Estimates for ideal, clean interfaces

Zr5Te4(110) (I4/m) deposited on TaC(100) (Fm-3m) by ML-r²SCAN+rVV10 -> W_sep 1.28 J/m²
Ti3AlN(111) (Pm-3m) deposited on Ba2BiSbO6(10-11) (R-3) by ML-r²SCAN+rVV10 (remark: this method failed a lab check: work of separation) -> W_sep 2.85 J/m²
HfC(001) (rock salt structure)–Pd(111) interface by ML-r²SCAN+rVV10 (remark: this method has passed no lab check, and failed one on pairs that react) -> W_sep 3.19 J/m²
SrHfO3(101) (Pnma) deposited on CsPbBr3(100) (Pm-3m) by ML-r²SCAN+rVV10 -> W_sep 1.1 J/m²
HfH2(101) (I4/mmm) deposited on Sr2SnS4(100) (Ama2) by ML-r²SCAN+rVV10 (remark: this method failed a lab check: work of separation) -> W_sep 0.54 J/m²
LaGa2(10-11) (P6/mmm) deposited on HfB2(0001) (P6/mmm) by ML-r²SCAN+rVV10 -> W_sep 3.26 J/m²
I-42m Ag2ZnSnS4(001) on C2/m As2Te3(001) by ML-r²SCAN+rVV10 -> W_sep 0.43 J/m²
Fm-3m Ag(100) on Pm-3n V3Ge(100) by ML-r²SCAN+rVV10 -> W_sep 2.48 J/m²